## In31P32Po [#215]
ML-r2SCAN results
bulk elastic modulus: 67 GPa

## C11H16BrB3O6S2 [P-1]
ML-r2SCAN+rVV10 results
electron effective mass: 6.6 m0

## a-As13S87
ML-r2SCAN+rVV10 results
remark: a learned potential made the glass
mass density ρ_m: 2.30 g cm⁻³

## MoNO5 (010) surface [#9]
ML-r2SCAN+U results
surface formation energy: 0.34 J/m²

## As2Cd2Te [#17]
ML-r2SCAN results
rigidity modulus: 17.9 GPa

## Pnnm FeSe2(001) on Pa-3 MgSe2(100)
ML-r2SCAN+rVV10 with HSE06 band edges results
valence band offset (film relative to the substrate): 0.42 eV

## a-Ta0.45Si0.33Y0.22O2.115
ML-r2SCAN+rVV10 results
remark: a learned potential made the glass
formation energy per atom: -3.19 eV/atom

## Ca26Co17Pd9Sc2 [#69]
ML-r2SCAN results
free-carrier plasma frequency: 1.95 eV

## Al3In2Mn4Pt15 [#12]
ML-HSE06 results
predicted band gap: 0.00 eV

## AlSb [#186], point defect O_Sb, at the defect's most favorable μ limit
ML-r2SCAN+rVV10 with HSE06 band edges results
remark: further charges may be stable
defect formation energy E^f for a mid-gap Fermi level: 3.29 eV

## TmCu2In2 [I4/mmm]
ML-r2SCAN+rVV10 results
rigidity modulus: 32.1 GPa

## amorphous SiO2/Cr3W interface
ML-r2SCAN results
remark: a learned potential made the glass; this method failed a lab check
Φ_m,eff: 4.04 eV

## LuNbO4 [#193]
ML-r2SCAN results
static k value: 21.0

## CsCrSnSe4 [Pm]
ML-r2SCAN+rVV10 results
electron effective mass: 0.54 m0

## Ba3Hf2O9Tm [#12]
ML-r2SCAN+U results
E_f: -3.52 eV/atom

## a-Ga21Sb6Se67Sn6
an ML model of a learned potential results
ρ_mass: 4.74 g cm⁻³

## Al6Sc5Ti [#71]
ML-r2SCAN results
free-carrier plasma frequency: 2.74 eV

## Mg3NiO4 [#221]
ML-r2SCANh results
optical permittivity ε_opt: 3.56

## Ir2Se4Zn [#227]
ML-r2SCAN+rVV10 results
remark: without LO-TO splitting
top zone-centre optical mode: 262 1/cm

## La0.5Y0.5ScO3/Ca0.5Pb0.5SnO3 on KTaO3(001)
an ML model of a dielectric-dependent hybrid+SOC results
remark: this method failed a lab check
conduction band offset (second layer relative to the first layer): -2.23 eV

## Zr3BN [Cmcm], neutral Zr vacancy, Zr-rich
ML-r2SCAN results
ΔE_f: 4.21 eV

## O13P4Sm2 [#20]
ML-HSE06 results
remark: 4f levels left out
predicted band gap: 7.48 eV

## RhSiTe [#14]
ML-HSE06 results
optical permittivity ε_opt: 17.7

## C2H7NO2S [#14], point defect V_H^0, H-rich growth conditions
ML-r2SCAN results
ΔE_f: 1.80 eV